These notes report only estimates from a machine-learned model of what the named methods would give, not calculations or measurements. Some random noise has been added.

Next is gold(111) on strontium oxide (001) (rock salt type) with B at an areal density of 7.6 nm^-2 between them (remark: this method failed a lab check: a work of adhesion's change between two substrates), where ML-r2SCAN+rVV10 puts the impurity-modified work of separation at about 2.1 J/m².
For reference, the ML-r2SCAN+rVV10 relaxed separation work for the aluminum(111)-on-Ti-terminated pentatitanium trisilicide (0001) (Mn5Si3 type) interface carrying 4.2 S atoms per square nanometre (remark: this method has passed no lab check, and failed one on pairs that react) is 1.2 J/m².
We report the ML-r²SCAN relaxed separation work (lower of the values for leaving the impurity on the film or on the substrate) for gold(001) bonded to zinc fluoride (110) (rutile type) with 10.7 atoms/nm² of Zr in between (remark: not checked against measurements) as 2.0 J/m².
Note on an interface holding O at 0.71 monolayer coverage between cadmium(0001) and B-terminated aluminum diboride (0001) (aluminium diboride type) (remark: not checked against measurements): relaxed interfacial work of separation with ML-r²SCAN is 0.39 J/m².
Next is indium(101) in contact with V-terminated vanadium diboride (0001) (aluminium diboride type) across an interface containing 4.3 atoms of C per square nanometre (remark: this method has passed no lab check, and failed one on pairs that react), where ML-r2SCAN+rVV10 puts the relaxed interfacial work of separation at 2.1 J/m².
For the interfacial work of separation of the gold(001)/rhenium diboride (10$\bar{1}$0) (rhenium diboride type) boundary decorated with an amount of H equivalent to 0.12 ML (remark: this method has passed no lab check, and failed one on pairs that react), ML-r2SCAN+rVV10 yields 3.18 J/m².
For titanium nitride (001) on Ru-terminated ruthenium monosilicide (111) (caesium chloride type) with 6.8 atoms of Cr per square nanometre where the two meet (remark: this method has passed no lab check, and failed one on pairs that react), ML-r2SCAN+rVV10 gives the relaxed separation work (lower of the values for leaving the impurity on the film or on the substrate) as 3.6 J/m².
With the ML-r2SCAN+rVV10 functional, the interfacial work of separation (both surfaces relaxed, impurity retained by the one that binds it more strongly) for the niobium(110)/Ti-terminated Ti$_2$AlN(0001) (211 MAX type) interface after the addition of B at 2.6 atoms per nm² (remark: this method has passed no lab check, and failed one on pairs that react) works out to about 5.2 J/m².
For the impurity-modified work of separation for the rhodium(111)/lithium niobate (11$\bar{2}$0) (lithium niobate type) stack with 4.9e14 C atoms per square centimetre between the layers (remark: not checked against measurements), the ML-r²SCAN value is 0.6 J/m².
ML-r²SCAN predicts the relaxed interfacial work of separation for the interface between tungsten(110) and titanium nitride (001) (rock salt type) containing 12.1 atoms of Ti per square nanometre (remark: not checked against measurements) to be about 2.8 J/m².
The entry for the platinum(001)/Li-terminated lithium aluminate (101) (γ-LiAlO2 type) boundary decorated with a sheet density of 4.0e14 N atoms per cm² (remark: not checked against measurements) records the ML-r²SCAN relaxed separation energy per unit area as about 0.4 J/m².
Q: What is the ML-r2SCAN+rVV10 work of separation after relaxation for copper(111) deposited over 5.1 atoms/nm² of C on lanthanum scandate (100) (orthorhombic perovskite type) (remark: this method failed a lab check: a work of adhesion's change between two substrates)? A: 1.3 J/m².
We report the ML-r2SCAN+rVV10 relaxed interfacial work of separation for the nickel(111)-on-lanthanum oxybromide (001) (matlockite type) interface carrying B at 2/3 monolayer coverage (remark: this method failed a lab check: a work of adhesion's change between two substrates) as 0.6 J/m².
According to ML-r2SCAN+rVV10, the relaxed interfacial work of separation for titanium aluminide (101) on Hf-terminated strontium hafnate (010) (orthorhombic perovskite type) with Mg impurities at 1.0e15 cm⁻² between them (remark: this method failed a lab check: a work of adhesion's change between two substrates) equals 1.1 J/m².
Next is the magnesium(0001)/B-terminated scandium diboride (11$\bar{2}$1) (aluminium diboride type) stack with O at 7.2 atoms per nm² between the layers (remark: not checked against measurements), where ML-r²SCAN puts the work of separation (relaxed, with the impurity staying on whichever surface gives the lower energy) at 2.2 J/m².
Result for the ruthenium aluminide (110)/molybdenum monoboride (112) (α-MoB type) stack with S at 11.7 atoms per nm² between the layers (remark: not checked against measurements), ML-r²SCAN level, relaxed separation energy per unit area: 1.4 J/m².
